# ML estimates for known or invented materials

Calculations on a (10-10) slab of CuZr$_{3}$ (P6$_{3}$cm) with ML-r2SCAN yield a surface energy γ of 1.8 J/m^2.

With ML-r2SCAN, we obtain for a (301) slab of Al$_{2}$Mg$_{3}$Au$_{2}$ (I422) a surface energy γ of 1.0 J/m^2.

With ML-r2SCAN, we obtain for the (111) surface of TbZrIr6 (Fm-3m) a surface energy γ of 2.2 J/m^2.

Calculations on a (20-1) slab of Bi$_{2}$Rb$_{2}$Te$_{3}$ (C2/c) with ML-r2SCAN+rVV10 yield a surface energy γ of 0.3 J/m^2.

Calculations on a (13-1) slab of Hf$_{3}$Ge$_{5}$Sb (C2) with ML-r2SCAN+rVV10 yield a surface energy γ of 1.5 J/m^2.

Calculations on a (112) slab of Fe$_{5}$P$_{3}$ (I4/mcm) with ML-r2SCAN yield a surface energy γ of 1.2 J/m^2.

With ML-r2SCAN, we obtain for a (20-1) slab of AgHf$_{3}$Ce$_{2}$Na$_{3}$Se$_{11}$ (C2/m) a surface energy γ of 0.3 J/m^2.

Calculations on the (131) facet of TcIr$_2$Co$_2$RhB$_3$ (Amm2) with ML-r2SCAN yield a surface energy γ of 2.4 J/m^2.

With ML-r2SCAN+rVV10, we obtain for a (10-17) slab of ScKTe$_{2}$ (R-3m) a surface energy γ of 0.4 J/m^2.

Calculations on the (310) surface of CaMg2Sc2Ge2O10 (Cmcm) with ML-r2SCAN yield a surface energy γ of 1.3 J/m^2.

With ML-r2SCAN, we obtain for a (110) slab of GaCuRhCa$_{2}$ (Imm2) a surface energy γ of 0.9 J/m^2.

With ML-r2SCAN+rVV10, we obtain for a (221) slab of BiCl$_{4}$ (P-43m) a surface energy γ of 0.1 J/m^2.

Calculations on the (01-12) surface of RbMg7 (R-3m) with ML-r2SCAN yield a surface energy γ of 0.5 J/m^2.

Calculations on a (0001) slab of AcO$_{3}$ (P6$_{3}$/mmc) with ML-r2SCAN+rVV10 yield a surface energy γ of 0.6 J/m^2.

Calculations on a (51-1) slab of Zn$_{2}$Ba$_{3}$P$_{4}$ (C2/m) with ML-r2SCAN+D4 yield a surface energy γ of 0.7 J/m^2.

With ML-r2SCAN, we obtain for a (103) slab of CdMg$_{2}$O$_{3}$ (Fddd) a surface energy γ of 0.9 J/m^2.